* YP(100) [Fm-3m]/SnSe(010) [Cmcm] stack: ML-r²SCAN+rVV10 (remark: this method failed a lab check) interface separation energy 0.62 J/m²
* Fm-3m K2Te(111) on P63/mmc Mg3BN3(10-10): ML-r²SCAN+rVV10 (remark: this method failed a lab check) interface separation energy 0.56 J/m²
* Pt(111) [Fm-3m]/La2O3(0001) [P-3m1] stack: ML-r²SCAN+rVV10 (remark: this method failed a lab check) interface separation energy 1.40 J/m²
* Fm-3m HfO2(111) on Ibam SiSe2(010): ML-r²SCAN+rVV10 (remark: this method failed a lab check) interface separation energy 0.31 J/m²
* LaSeF(0001) [P6_3/mmc]/Pd3P2S8(0001) [P-3m1] stack: ML-r²SCAN+rVV10 (remark: this method failed a lab check) interface separation energy 0.16 J/m²
* Fe4N(110) [Pm-3m]/Bi2O2Se(112) [I4/mmm] stack: ML-r²SCAN+rVV10 (remark: this method failed a lab check) interface separation energy 2.27 J/m²
* Im-3m Fe(100) on P63/mmc PtSn(10-10): ML-r²SCAN+rVV10 (remark: this method failed a lab check) interface separation energy 2.45 J/m²
* ScAl3(100) [Pm-3m]/BaTiO3(010) [Amm2] stack: ML-r²SCAN+rVV10 (remark: this method failed a lab check) interface separation energy 1.65 J/m²
* P63/mmc Zr(0001) on I-43m Pd16S7(110): ML-r²SCAN+rVV10 (remark: this method failed a lab check) interface separation energy 4.49 J/m²
* Al(111) [Fm-3m]/ZrTe3(001) [P2_1/m] stack: ML-r²SCAN+rVV10 (remark: this method failed a lab check) interface separation energy 0.67 J/m²
* Pna21 ZnSiN2(100) on Fm-3m Li2O(111): ML-r²SCAN+rVV10 (remark: this method failed a lab check) interface separation energy 1.69 J/m²
* P42/nmc Nb4O5(100) on Fm-3m Ca(110), fit 4: ML-r²SCAN+rVV10 (remark: this method failed a lab check) interface separation energy 2.53 J/m²